Learned estimates of DFT results for materials that may not exist.

Crystal	Space group	Method	Density-of-states mass of conduction electrons [m_e]
Rb4La3YSe8	Pmc21	ML-r2SCAN+rVV10	1.01